{"formula": "Gd2YMg2Sc3O11", "sg": "P-4, #81", "xc": "ML-r2SCAN+U and HSE06", "high-frequency relative permittivity": 3.94}
{"formula": "BaLu6Ge7O24", "sg": "P21/m, #11", "xc": "ML-r²SCAN", "high-frequency relative permittivity": 3.30}
{"formula": "aluminum niobate", "sg": "C2/c, #15", "xc": "ML-r²SCAN", "high-frequency relative permittivity": 4.27}
{"formula": "iron ruthenium oxide FeRuO4", "sg": "Pnc2, #30", "xc": "ML-r²SCAN", "r2SCAN electronic dielectric constant": 14.0}
{"formula": "Fe9(PO4)8", "sg": "P3m1", "xc": "ML-HSE", "high-frequency relative permittivity": 3.53}
{"formula": "barium bismuth indium sulfide Ba2BiInS5", "sg": "Cmc21, #36", "xc": "ML-r2SCAN and r2SCAN+rVV10", "high-frequency relative permittivity": 6.37}
{"formula": "sodium rhenium oxide Na3ReO5", "sg": "P3121, #152", "xc": "ML-r²SCAN", "r2SCAN electronic dielectric constant": 3.00}
{"formula": "cesium palladium telluride Cs2PdTe2", "sg": "Pmmn, #59", "xc": "ML-HSE", "high-frequency relative permittivity": 6.09}
{"formula": "Ba2AuBi intermetallic", "sg": "Fm-3m, #225", "xc": "ML-HSE", "high-frequency relative permittivity": 17.0}
{"formula": "manganese aluminum chromium oxide MnAlCrO4", "sg": "P-1, #2", "xc": "ML-r2SCAN+U and HSE06", "high-frequency relative permittivity": 3.96}
{"formula": "BaV2PoO8", "sg": "P-3", "xc": "ML-r²SCAN", "high-frequency relative permittivity": 4.09}
{"formula": "bismuth oxyfluoride", "sg": "R-3m, #166", "xc": "ML-r²SCAN", "high-frequency relative permittivity": 4.56}